ML-r2SCAN+rVV10 shifted to the HSE06 gap gives C13H19BrGeI2 in P-1 a birefringence at long wavelengths of 0.205.